Estimated by a model fitted to DFT

* yttrium oxide (Y2O3) (Ia-3), O-vacancy-assisted migration of O-site P, bixbyite, 1+ charge state: ML-estimated r2SCAN migration barrier 2.03 eV